Estimated by a model fitted to DFT

[ML-predicted r2SCAN+rVV10] Ru(0001) on TiSi(110) (FeB structure) (remark: this method has passed no lab check, and failed one on pairs that react): ideal work of separation = 4.26 J/m^2
[ML-predicted r2SCAN+rVV10] P42/mnm MgH2(110) on F-43m GaSb(110): ideal work of separation = 0.75 J/m^2
[ML-predicted r2SCAN+rVV10] cubic MgAl2O4(100) on top of tetragonal Sr2TiO4(001): ideal work of separation = 1.79 J/m^2
[ML-predicted r2SCAN+rVV10] cubic SrTl(111) on top of cubic YSe(100): ideal work of separation = 0.85 J/m^2
[ML-predicted r2SCAN+rVV10] Sr(001)/Ni2B(112) (CuAl2 type) interface (remark: this method has passed no lab check, and failed one on pairs that react): ideal work of separation = 2.36 J/m^2
[ML-predicted r2SCAN+rVV10] cubic VH2(111) on top of rhombohedral Ti2O3(0001): ideal work of separation = 1.8 J/m^2
[ML-predicted r2SCAN+rVV10] hexagonal NbN(10-11) on top of antifluorite Rh2P(100): ideal work of separation = 4.78 J/m^2
[ML-predicted r2SCAN+rVV10] tetragonal CoPt(100) on top of orthorhombic Ni2Si(001): ideal work of separation = 4.07 J/m^2
[ML-predicted r2SCAN+rVV10] bct In(001) on top of tetragonal WB(001): ideal work of separation = 1.88 J/m^2
[ML-predicted r2SCAN+rVV10] cotunnite-type BaH2(001) on top of cubic YNiBi(100): ideal work of separation = 1.24 J/m^2
[ML-predicted r2SCAN+rVV10] Fm-3m Pt(100) on P-62m Pt2Ge(10-10): ideal work of separation = 3.76 J/m^2
[ML-predicted r2SCAN+rVV10] tetragonal TaRu(101) on top of tetragonal NaMgAs(001) (remark: this method failed a lab check: work of separation): ideal work of separation = 0.88 J/m^2
[ML-predicted r2SCAN+rVV10] MgCu2-type HfMo2(100) on top of trigonal CaI2(0001) (remark: this method failed a lab check: work of separation): ideal work of separation = 0.59 J/m^2
[ML-predicted r2SCAN+rVV10] Y(0001) on NbB(010) (CrB structure) (remark: this method has passed no lab check, and failed one on pairs that react): ideal work of separation = 3.35 J/m^2
[ML-predicted r2SCAN+rVV10] Fm-3m Ir2P(100) on I4/m Ba2CaWO6(110) (remark: this method failed a lab check: work of separation): ideal work of separation = 2.01 J/m^2
[ML-predicted r2SCAN+rVV10] Li(110)/TaSi2(11−21) (C40 type) interface (remark: this method has passed no lab check, and failed one on pairs that react): ideal work of separation = 2.18 J/m^2
[ML-predicted r2SCAN+rVV10] cubic CdF2(111) on top of β-BaCu4S3(010): ideal work of separation = 0.67 J/m^2
[ML-predicted r2SCAN+rVV10] hexagonal BaAgP(0001) on top of trigonal Se(10-10): ideal work of separation = 1.02 J/m^2
[ML-predicted r2SCAN+rVV10] cubic KBr(100) on top of tetragonal PrOI(001): ideal work of separation = 0.16 J/m^2
[ML-predicted r2SCAN+rVV10] tetragonal WSi2(110) on top of monoclinic Y2S3(10-1) (remark: this method failed a lab check: work of separation): ideal work of separation = 1.08 J/m^2
[ML-predicted r2SCAN+rVV10] P4/nmm HfSiS(001) on I4/mmm Sm2O2Te(102) (remark: this method failed a lab check: work of separation): ideal work of separation = 0.51 J/m^2
[ML-predicted r2SCAN+rVV10] Pb(001) on CeO2(111) (fluorite structure) (remark: this method failed a lab check: a work of adhesion's change between two substrates): ideal work of separation = 0.68 J/m^2
[ML-predicted r2SCAN+rVV10] tetragonal WSi2(101) on top of β-Co(100): ideal work of separation = 4.06 J/m^2
[ML-predicted r2SCAN+rVV10] I41md NbAs(103) on Pm-3m LaZn(110): ideal work of separation = 2.18 J/m^2
[ML-predicted r2SCAN+rVV10] B1 LaBi(100) on top of tetragonal PrOCl(001) (remark: this method failed a lab check: work of separation): ideal work of separation = 0.32 J/m^2
[ML-predicted r2SCAN+rVV10] Fd-3m HfMo2(110) on Fm-3m SrO(100) (remark: this method failed a lab check: work of separation): ideal work of separation = 1.65 J/m^2
[ML-predicted r2SCAN+rVV10] Pnma SrNbO3(100) on P63/mmc Ti2AlN(0001): ideal work of separation = 3.1 J/m^2
[ML-predicted r2SCAN+rVV10] Bi(0001) on BeAl2O4(101) (olivine structure) (remark: this method failed a lab check: a work of adhesion's change between two substrates): ideal work of separation = 0.46 J/m^2
[ML-predicted r2SCAN+rVV10] hexagonal WC(10-11) on top of hexagonal Pm(0001): ideal work of separation = 3.29 J/m^2
[ML-predicted r2SCAN+rVV10] tetragonal TiAl3(001) on top of triclinic CaGe2O5(010) (remark: this method failed a lab check: work of separation): ideal work of separation = 1.04 J/m^2
[ML-predicted r2SCAN+rVV10] Fddd TiSi2(010) on R-3m KErTe2(10-14) (remark: this method failed a lab check: work of separation): ideal work of separation = 0.89 J/m^2
[ML-predicted r2SCAN+rVV10] Pb(111) on Pd2Si(10−11) (Fe2P structure) (remark: this method has passed no lab check, and failed one on pairs that react): ideal work of separation = 1.63 J/m^2